Output of a DFT surrogate for known or invented materials (not first-principles results).

ML-DFT-r2SCAN run on triclinic C9H7BN10 in P-1 finished: hole Fröhlich coupling constant = 4.0
ML-r2SCAN+rVV10 and r2SCAN run on trigonal Cs2SiN6H12 in P-3 finished: hole Fröhlich coupling constant = 8.2